Surrogate-model predictions

When P4/mmm FePt(100) grown on P4/nmm BiOF(001) is calculated with ML-r²SCAN+rVV10 (remark: this method failed a lab check: work of separation), the work of separation W$_{sep}$ is 0.91 J/m^2.
We ran ML-r²SCAN+rVV10 on Zr(0001) on top of YB-terminated YB$_2$(11$\bar{2}$1) (remark: this method has passed no lab check, and failed one on pairs that react) and found that its work of separation W$_{sep}$ is 3.47 J/m^2.
We ran ML-r²SCAN+rVV10 on P$\bar{4}$m2 AlInP$_2$(112) [zincblende (110)] grown on Pbcn CaNb$_2$O$_6$(100) and found that its work of separation W$_{sep}$ is 0.59 J/m^2.
We ran ML-r²SCAN+rVV10 on P4/mbm Nb$_3$Si$_2$(100) grown on Fm$\bar{3}$m Pt(100) and found that its work of separation W$_{sep}$ is 5.59 J/m^2.
When F$\bar{4}$3m BAs(110) grown on P2$_1$ Te$_2$O$_5$(10$\bar{1}$) is calculated with ML-r²SCAN+rVV10, the work of separation W$_{sep}$ is 2.19 J/m^2.
When Fm$\bar{3}$m Ag(110) grown on P4$_2$/mmc PtS(112) is calculated with ML-r²SCAN+rVV10 (remark: this method failed a lab check: work of separation), the work of separation W$_{sep}$ is 1.62 J/m^2.
We ran ML-r²SCAN+rVV10 on Fm$\bar{3}$m Co(111) grown on Cmcm InI(001) (remark: this method failed a lab check: work of separation) and found that its work of separation W$_{sep}$ is 1.15 J/m^2.
We ran ML-r²SCAN+rVV10 on Fm$\bar{3}$m Pd(110) grown on I4/mmm K$_2$MgH$_4$(001) (remark: this method failed a lab check: work of separation) and found that its work of separation W$_{sep}$ is 1.68 J/m^2.